amorphous Co–B (35 at.% Co and 65 at.% B) / ML-r²SCAN (remark: a learned potential made the glass; the modulus is about 15% above a fully relaxed glass's) / modulus of elasticity 233 GPa